Machine-learning estimates, not calculations

Task: estimate the ML-r²SCAN+rVV10 result for fcc Cu(111) on an A15 Cr₃Si(110) substrate.
Answer: W_sep 3.86 J m-2

Task: estimate the ML-r²SCAN+rVV10 result for β-W(110) on a tetragonal NbPd₃(112) substrate.
Answer: W_sep 4.63 J m-2

Q: What does ML-r²SCAN+rVV10 give for Fd-3m SrPd2(110) on F-43m BeTe(100) (remark: this method failed a lab check: work of separation)?
A: The W_sep is 1.73 J m-2.

Task: estimate the ML-r²SCAN+rVV10 result for Pnnm CrB4(100) on P21/m ZrS3(001) (remark: this method failed a lab check: work of separation).
Answer: W_sep 2.59 J m-2

Q: What does ML-r²SCAN+rVV10 give for R32 Ni3S2(10-11) on I4/mmm Ca4As2O(001) (remark: this method failed a lab check: work of separation)?
A: The W_sep is 1.15 J m-2.

Task: estimate the ML-r²SCAN+rVV10 result for rhombohedral LiPb(101̄1) on a trigonal Ti₂O(101̄0) substrate.
Answer: W_sep 2.39 J m-2

Task: estimate the ML-r²SCAN+rVV10 result for Rh(111) in contact with NbN(001) (remark: this method has passed no lab check, and failed one on pairs that react).
Answer: W_sep 3.73 J m-2

Task: estimate the ML-r²SCAN+rVV10 result for α-B₆O(0001) on a hexagonal BN(0001) substrate.
Answer: W_sep 0.45 J m-2